Rough figures, taken from calculations and perturbed at random

| Formula | Symmetry | Case | Theory | Remark | Result |
|---|---|---|---|---|---|
| titanium dioxide | #136 | vacancy-mediated Sr diffusion on the Ti sublattice, rutile, charge state -6 | approximate DFT (r2SCAN) | The guest and the vacancy have formal charges of one sign, so they may repel, and be kept together only by the definition | ΔE_m for 3D migration 2.31 eV |
| HZO | #7 | Ta(Hf)-V(Hf), long-range-ordered alloy | approximate hybrid DFT (HSE06) | Ta_Hf–v_Hf(-4) may not be converged; Ta_Hf–v_Hf(-5) may not be converged | ε(4-/5-) − E_v 5.42 eV |
| wurtzite AlN | P63mc | Sc on Al's site next to Si on Al's site | approximate hybrid DFT (HSE06) | - | pairing energy for (Sc(Al)–Si(Al))^+ formed from Sc(Al)^0 + Si(Al)^+ (energy cost of separating the pair) 0.25 eV |
| zinc-blende gallium arsenide | - | Sn(Ga)-Zn(Ga) | approximate hybrid DFT (HSE06) | - | pairing energy for neutral defects (energy cost of separating the pair) 1.05 eV |
| argutite (germanium dioxide) | - | Si(Ge)-Si(Ge) | approximate hybrid DFT (HSE06) | - | pairing energy for (Si(Ge)–Si(Ge))^0 formed from Si(Ge)^0 + Si(Ge)^0 (energy cost of separating the pair) -0.15 eV |
| 4H-silicon carbide | #186 | Ge(Si)-V(Si) | approximate hybrid DFT (HSE06) | Ge_Si–v_Si can rearrange into a lower defect; v_Si can rearrange into a lower defect | pairing energy for (Ge(Si)–V(Si))^- formed from Ge(Si)^0 + V(Si)^- (energy cost of separating the pair) 0.29 eV |
| gold | #225 | vacancy-mediated Zn diffusion on the Au sublattice, fcc | approximate DFT (r2SCAN) | - | ΔE_m for 3D migration 0.18 eV |
| beta-gallium oxide | #12 | Be(Ga)-Ti(Ga) | approximate hybrid DFT (HSE06) | - | ε(+/0) − E_v 0.8 eV |
| β-silicon nitride | - | Al(Si)-Si(N) | approximate hybrid DFT (HSE06) | - | ε(0/2-) − E_v 3.8 eV |
| alpha-quartz SiO2 | P3221 | interstitial O next to interstitial O | approximate hybrid DFT (HSE06) | - | pairing energy for (O(i)–O(i))^0 formed from O(i)^0 + O(i)^0 (energy cost of separating the pair) 1.8 eV |
| alpha-alumina | - | N(O)-Si(Al) | approximate hybrid DFT (HSE06) | - | pairing energy for (N(O)–Si(Al))^2- formed from N(O)^- + Si(Al)^- (energy cost of separating the pair) 0.88 eV |
| cuprite cuprous oxide | - | Mg(Cu)-Zn(Cu) | approximate hybrid DFT (HSE06) | - | pairing energy for (Mg(Cu)–Zn(Cu))^2+ formed from Mg(Cu)^+ + Zn(Cu)^+ (energy cost of separating the pair) -0.22 eV |
| h-boron nitride | - | V(B) | approximate hybrid DFT (HSE06) | v_B can rearrange into a lower defect | ε(0/-) − E_v 1.65 eV |
| 2H-MoS2 | P63/mmc | Cl on S's site next to Cl on S's site | approximate hybrid DFT (HSE06) | - | pairing energy for E_F at midgap (energy cost of separating the pair) -0.4 eV |
| diamond-cubic germanium | #227 | N(Ge)-P(Ge) | approximate hybrid DFT (HSE06) | - | pairing energy for (N(Ge)–P(Ge))^0 formed from N(Ge)^- + P(Ge)^+ (energy cost of separating the pair) 1.25 eV |
| monoclinic HfO2 | P21/c | Sc on Hf's site next to interstitial F | approximate hybrid DFT (HSE06) | Sc_Hf–F_i(0) can rearrange into a lower defect; the host may rearrange around Sc_Hf–F_i(0); Sc_Hf–F_i can rearrange into a lower defect; the host may rearrange around Sc_Hf(+1); F_i(+1) can rearrange into a lower defect; F_i can rearrange into a lower defect | pairing energy for Fermi level at the host's own trapped hole's level (energy cost of separating the pair) 0.56 eV |